Estimated by a model fitted to DFT

ML-predicted HSE06 gives a nearest-neighbor pair of a Cr atom at an interstitial site and Sc on the Hf site in HfO2 (space group Pca21) a binding energy for all-neutral constituents of 3.61 eV.
ML-estimated HSE06 predicts that an interstitial O atom next to the Be interstitial in 4H-SiC (remark: shallow levels aren't counted) has a charge transition level (+2/0) below the conduction band minimum of 1.47 eV.